Task: estimate the ML-HSE06 with spin–orbit coupling result for the junction between GaAs and GaAs1−xPx (x = 0.75), (110) orientation, at the in-plane lattice constant of GaAs (remark: this method failed a lab check).
Answer: Ev(GaAs) - Ev(GaAs0.25P0.75) 0.23 eV

Q: What does ML-HSE06 with spin–orbit coupling give for the junction between In0.0625Al0.875Ga0.0625N and In0.0625Al0.3125Ga0.625N, (10−10) orientation, at the in-plane lattice constant of In0.25Ga0.75N (remark: this method failed a lab check)?
A: The Ev(In0.0625Al0.875Ga0.0625N) - Ev(In0.0625Al0.3125Ga0.625N) is -0.27 eV.

Q: What does ML-HSE06 with spin–orbit coupling give for Al0.6875Ga0.3125As/Hg0.125Mg0.875S on GaAs(001) (remark: this method failed a lab check)?
A: The Ev(Al0.6875Ga0.3125As) - Ev(Hg0.125Mg0.875S) is 1.85 eV.

Task: estimate the ML-HSE06 with spin–orbit coupling result for the junction between AlSb and In0.0625Ga0.9375P0.0625Sb0.9375, (001) orientation, at the in-plane lattice constant of GaSb (remark: this method failed a lab check).
Answer: Ev(AlSb) - Ev(In0.0625Ga0.9375P0.0625Sb0.9375) -0.43 eV

Task: estimate the ML-HSE06 with spin–orbit coupling result for the junction between Si1−xSnx (x = 0.03125) and Si1−xSnx (x = 0.125), (001) orientation, at the in-plane lattice constant of Ge (remark: this method failed a lab check).
Answer: Ev(Si0.96875Sn0.03125) - Ev(Si0.875Sn0.125) -0.09 eV

Task: estimate the ML-HSE06 with spin–orbit coupling result for the junction between Al0.1875Ga0.8125As0.5625Sb0.4375 and In0.125Ga0.875As0.6875Sb0.3125, (001) orientation, at the in-plane lattice constant of GaAs (remark: this method failed a lab check).
Answer: Ev(Al0.1875Ga0.8125As0.5625Sb0.4375) - Ev(In0.125Ga0.875As0.6875Sb0.3125) -0.03 eV

Q: What does ML-HSE06 with spin–orbit coupling give for the junction between In0.5Ga0.5As0.9375P0.0625 and InxGa1−xP (x = 0.75), (001) orientation, at the in-plane lattice constant of In0.48Ga0.52As (remark: this method failed a lab check)?
A: The Ev(In0.5Ga0.5As0.9375P0.0625) - Ev(In0.75Ga0.25P) is 0.35 eV.

Task: estimate the ML-HSE06 with spin–orbit coupling result for the junction between GaP1−xSbx (x = 0.0625) and GaP1−xSbx (x = 0.1875), (001) orientation, at the in-plane lattice constant of GaAs (remark: this method failed a lab check).
Answer: Ev(GaP0.9375Sb0.0625) - Ev(GaP0.8125Sb0.1875) -0.14 eV

Q: What does ML-HSE06 with spin–orbit coupling give for the junction between AlxGa1−xP (x = 0.375) and AlxGa1−xAs (x = 0.8125), (001) orientation, at the in-plane lattice constant of GaAs (remark: this method failed a lab check)?
A: The Ev(Al0.375Ga0.625P) - Ev(Al0.8125Ga0.1875As) is -0.05 eV.

Task: estimate the ML-HSE06 with spin–orbit coupling result for Al0.1875Ga0.8125As0.1875P0.8125/GaP on GaAs(110) (remark: this method failed a lab check).
Answer: Ev(Al0.1875Ga0.8125As0.1875P0.8125) - Ev(GaP) -0.03 eV

Q: What does ML-HSE06 with spin–orbit coupling give for Zn0.75Mg0.25Te/CdSe on ZnTe(001) (remark: this method failed a lab check)?
A: The Ev(Zn0.75Mg0.25Te) - Ev(CdSe) is 0.66 eV.

Q: What does ML-HSE06 with spin–orbit coupling give for the junction between GaAs1−xSbx (x = 0.6875) and In0.625Al0.3125Ga0.0625As0.6875P0.3125, (001) orientation, at the in-plane lattice constant of In0.5Al0.5As (remark: this method failed a lab check)?
A: The Ev(GaAs0.3125Sb0.6875) - Ev(In0.625Al0.3125Ga0.0625As0.6875P0.3125) is 0.86 eV.

Q: What does ML-HSE06 with spin–orbit coupling give for the junction between InxGa1−xP (x = 0.5) and Al0.6875Ga0.3125As0.5625P0.4375, (110) orientation, at the in-plane lattice constant of Ge (remark: this method failed a lab check)?
A: The Ev(In0.5Ga0.5P) - Ev(Al0.6875Ga0.3125As0.5625P0.4375) is 0.06 eV.

Task: estimate the ML-HSE06 with spin–orbit coupling result for the junction between In0.5Ga0.5As0.9375Sb0.0625 and Al0.875Ga0.125As0.0625Sb0.9375, (001) orientation, at the in-plane lattice constant of InP (remark: this method failed a lab check).
Answer: Ev(In0.5Ga0.5As0.9375Sb0.0625) - Ev(Al0.875Ga0.125As0.0625Sb0.9375) -0.36 eV

Q: What does ML-HSE06 with spin–orbit coupling give for In0.5625Ga0.4375As/In0.5Al0.1875Ga0.3125As0.8125Sb0.1875 on GaSb(001) (remark: this method failed a lab check)?
A: The Ev(In0.5625Ga0.4375As) - Ev(In0.5Al0.1875Ga0.3125As0.8125Sb0.1875) is -0.02 eV.

Task: estimate the ML-HSE06 with spin–orbit coupling result for the junction between AlAs1−xPx (x = 0.25) and CdxMg1−xSe (x = 0.125), (001) orientation, at the in-plane lattice constant of Zn0.625Cd0.375Se (remark: this method failed a lab check).
Answer: Ev(AlAs0.75P0.25) - Ev(Cd0.125Mg0.875Se) 1.25 eV